Estimated by a model fitted to DFT

ScPd3(110) covered by Sn(101); estimated r²SCAN+rVV10; work of separation 3.02 J/m²
NiAl(110) covered by MoSi2(110); estimated r²SCAN+rVV10; work of separation 3.5 J/m²
AlP(110) covered by Au(110); estimated r²SCAN+rVV10 (remark: this method failed a lab check: work of separation); work of separation 1.61 J/m²
Al(100) covered by LuS(100); estimated r²SCAN+rVV10; work of separation 1.43 J/m²
YPtSb(100) covered by RuAl(100); estimated r²SCAN+rVV10 (remark: this method failed a lab check: work of separation); work of separation 3.25 J/m²
W2C(010) covered by HfB12(111); estimated r²SCAN+rVV10; work of separation 5.47 J/m²
CoAl(110) on top of pseudobrookite-structured Ta3N5(011); estimated r²SCAN+rVV10 (remark: this method failed its lab check); work of separation 1.64 J/m²
ScGe(111) covered by Nb4N5(100); estimated r²SCAN+rVV10; work of separation 1.94 J/m²
Pm-3m HoTl(100) on Pm-3m Cu3Au(100); estimated r²SCAN+rVV10; work of separation 3.2 J/m²
TbMg(110) covered by Ta2GaC(0001); estimated r²SCAN+rVV10; work of separation 3.03 J/m²
Hf(0001) on top of lithium niobate-structured LiTaO3(11−20); estimated r²SCAN+rVV10 (remark: this method failed a lab check: a work of adhesion's change between two substrates); work of separation 2.67 J/m²
P4/mbm Nb3Si2(111) on I4/mmm TiAl3(101); estimated r²SCAN+rVV10; work of separation 3.81 J/m²